Estimated by a model fitted to DFT

We ran surrogate HSE06 on O on Hf's site next to interstitial O in polar orthorhombic HfO2 and found that its binding energy associated with O_Hf(-4) + O_i(-2) → O_Hf–O_i(-6) is 0.4 eV.